| Crystal | Symmetry | Theory | Resistivity times mean free path [×10⁻¹⁶ Ω m²] |
|---|---|---|---|
| tetragonal CGaMnY2 | No. 123 | ML-DFT-r2SCAN | 24.7 |
| orthorhombic AgMo5Rh6 | No. 71 | ML-DFT-r2SCAN | 11.6 |
| LaCu2SbP | P4/nmm | ML-DFT-r2SCAN | 29.9 |
| tetragonal CFe4In2 | No. 141 | ML-DFT-r2SCAN | 29.8 |